Rough figures, taken from calculations and perturbed at random

C on B's site next to C on B's site in BN [F-43m] was studied in approximate HSE06 hybrid DFT, where its E_bind (isolated defects minus complex) for (C_B–C_B)^{0} from C_B^{-} + C_B^{+} equals 1.61 eV.
Within approximate HSE06 hybrid DFT, the Zn-Ga pair (Zn_Ga–Ga_i) in β-Ga2O3 is found to have an E_bind (isolated defects minus complex) for neutral pair from neutral constituents of 4.38 eV.
Within approximate HSE06 hybrid DFT, Ga on Si's site next to interstitial Li in diamond cubic Si [Fd-3m] is found to have an E_bind (isolated defects minus complex) for neutral pair from neutral constituents of 1.55 eV.
The S-S pair (SC–SC) in 4H-CSi was studied in approximate HSE06 hybrid DFT (remark: S_C–S_C(+4) may not be converged), where its E_bind (isolated defects minus complex) for (S_C–S_C)^{4+} from S_C^{2+} + S_C^{2+} equals -2.03 eV.
N on O's site next to Sr on Hf's site in HfO2 [Pca21] was studied in approximate HSE06 hybrid DFT (remark: the host may rearrange around N_O–Sr_Hf(+3)), where its (3+/2+) defect level above the top of the valence band equals 1.03 eV.
The F-O pair (F_i–O_i) in diamond-cubic Ge was studied in approximate HSE06 hybrid DFT, where its E_bind (isolated defects minus complex) for neutral pair from neutral constituents equals -0.26 eV.
Diffusion of interstitial Ge in fluorite-type CaF2 (charge state +2) was studied in approximate r2SCAN meta-GGA (remark: r2SCAN's barrier changed by -0.34 eV from the smaller supercell to the larger, so it may not be converged in the cell's size), where its ΔE_m for 3D migration equals 1.41 eV.
The N-vacancy pair (NO–VAl) in θ-Al2O3 [C2/m] was studied in approximate HSE06 hybrid DFT (remark: N_O–v_Al(-4) may not be converged; N_O–v_Al can rearrange into a lower defect; v_Al(-3) may not be converged), where its E_bind (isolated defects minus complex) for (N_O–V_Al)^{4-} from N_O^{-} + V_Al^{3-} equals -1.68 eV.
Within approximate HSE06 hybrid DFT, the Sb-Zn pair (SbSn–ZnSn) in cassiterite (O2Sn) is found to have an E_bind (isolated defects minus complex) for n-type limit, E_F = E_c of 0.87 eV.
Within approximate HSE06 hybrid DFT, the Si-O pair (Si_Zr–O_i) in monoclinic O2Zr [P21/c] is found to have an E_bind (isolated defects minus complex) for (Si_Zr–O_i)^{+} from Si_Zr^{0} + O_i^{+} of 1.27 eV.